Estimates, from a fitted model

Columns: ML-estimated bandgap [electron-volts]; ML-estimated modulus of compression [GPa]
In2Ag2SnSe6 | 1.30 32.9
Ga2Se0.62Te2.38 | 1.23 34.9
vanadium pentachloride (VCl5) | 1.89 9.5
Co1.94Na3O6Ru0.06Sb | 2.16 110
In0.43Ga0.57P | 2.00 79
orthorhombic RbSrPSe4 (#19) | 2.76 19.7
nickel stannate (NiSnO3) | 2.75 185
O3FeS3.25N0.75 | 2.60 26.8
CuZn0.4Cd1.6InSe4 (F-43m) | 1.18 53
CsHoSrTe3 | 2.33 24.4
Ge0.53TePb0.47 | 0.48 31.7
Zn0.99Ga0.01P0.04S0.96 | 3.40 77
MgOsPb2O6 | 0.61 140
Li0.94Ag0.06GaSe2 | 3.01 43.2
Mg0.6Mn0.4GeN2 | 2.93 159
Cs2MgO9SnV | 2.79 44.6
NaSc0.2Tb0.8Te2 | 1.82 31.6
PdGeS | 0.79 122
LaBrS | 3.67 48.1
DyBiMo2S9 (Pnma) | 1.26 36.1
orthorhombic LiGdHgSe3 (#63) | 2.10 44.0
NaAg2BiS3 | 1.45 36.3
CdAgS3Au | 1.45 44.8
KMn2GaH2O3 | 3.13 54
Na2Cd2Ge2S7 | 2.83 29.1
YTiAgSe4 | 0.60 64
TlTaGeSe4 | 1.02 31.3
Cu1.6Zn1.25Si0.098Sn0.882Se4 | 1.15 57
KLiHgS2 | 2.20 30.8
Na6CdSe4 | 2.52 27.6
Zr1.674Ge0.186CuS4 | 1.26 85
NaAlTe4Hg2 | 1.15 27.9